Q: What does ML-r2SCAN meta-GGA give for InPt6Cu5 in Immm?
A: The spin polarization of the current is 23 %.

Q: What does ML-r2SCAN meta-GGA give for Nb3InCu3Pd12 in P4/mmm?
A: The spin polarization of the current is 2 %.

Q: What does ML-r2SCAN meta-GGA give for Nb3Fe4Al in Pmmm?
A: The spin polarization of the current is 16 %.

Task: estimate the ML-r²SCAN+rVV10 result for Ni4P in Pm-3m.
Answer: spin polarization of the current 17 %